# Estimates from a network trained on simulations for real and hypothetical materials

[ML-r²SCAN+rVV10] melt-quenched amorphous (TiO2)0.87(Al2O3)0.13 (remark: a learned potential made the glass): gravimetric density = 3.8 g/cm³
[ML-r²SCAN] Ac3Be4O10Y [P1]: average lattice thermal conductivity κL at 300 K without isotope scattering (Boltzmann transport equation, r2SCAN) = 1.9 W/(m·K)
[ML-r²SCAN, quasi-harmonic to first order] Co3Ge5Nb4Zr [C2/m]: direction-averaged linear expansion coefficient αL(300 K) computed with the r2SCAN functional = 8 ×10⁻⁶ K⁻¹
[ML-r²SCAN+rVV10] melt-quenched amorphous Ga26Si11Se63 (at.%) (remark: a learned potential made the glass): E-modulus = 26 GPa
[ML-r²SCAN] PtV3Zr2 [P63/mmc], (0001)-oriented surface: WF = 3.2 eV
[ML-GGA-PBEsol] AsBa3O4RuSc [P4/nmm], (001)-oriented surface: WF = 1.3 eV
[ML-r²SCAN+rVV10] hafnium(IV) selenide (HfSe2) [P-3m1], neutral Se-site vacancy (V(Se)), Se-rich: defect formation enthalpy ΔHf = 3.9 eV
[ML-r²SCAN] LuNdAl2O6 [Pc], temperature: 300: average lattice thermal conductivity κL at 300 K without isotope scattering (Boltzmann transport equation, r2SCAN) = 7 W/(m·K)
[ML-r²SCAN with HSE06's shift] melt-quenched amorphous Si68Se32 (at.%) (remark: a learned potential made the glass; this method failed a lab check): predicted Tauc gap = 1.6 eV
[ML-HSE06 with spin–orbit coupling] Al0.125In0.875P–GaAs heterointerface (substrate: GaAs(001)) (remark: this method failed a lab check): valence-band edge of In0.875Al0.125P above that of GaAs = -0.4 eV
[ML-HSE] amorphous Sb39Si17S27Te17 (remark: a learned potential made the glass): predicted Eg excluding tail states = 1.7 eV
[ML-r²SCAN+rVV10] melt-quenched amorphous Te87Se13 (at.%) (remark: a learned potential made the glass): E-modulus = 19 GPa